Estimates, from a fitted model

For each compound: ML-estimated static relative permittivity; ML-estimated thermal conductivity [W/(cm K)]; ML-estimated melting point [K]; ML-estimated bandgap [eV]
Li2.97Ag0.03SbB0.059O4.089, 10.5, 0.0333, 1434, 3.85
Pr2P3H5Se10, 11.0, 0.0126, 774, 2.25
MgSnS3, 12.9, 0.0186, 1244, 2.31
rhombohedral Mg0.12Cd0.88CO3 (R-3c), 9.8, 0.0288, 1262, 4.91
Sr2NiSi2O7, 8.4, 0.0269, 1960, 4.99
Ba2NbPO6, 24.4, 0.0175, 1726, 3.44
Dy2Mo3S12, 12.3, 0.0179, 1193, 1.70
BrI3, 4.98, 0.0066, 343, 1.37
La0.98Sm1.02O3, 28.1, 0.0214, 2511, 5.15
BaPCl5, 6.9, 0.0082, 626, 4.98
O8Pt3Te, 11.7, 0.158, 1406, 1.41
Mn2CoPb2O7, 30.1, 0.0142, 1276, 1.46
LiNdH2S2O9, 7.9, 0.0135, 882, 7.20
FeSeCl, 9.3, 0.0346, 889, 1.40
Ti3Y2Na2O10, 78, 0.0209, 1895, 3.43
BeAlGeHO5, 7.1, 0.065, 1520, 6.38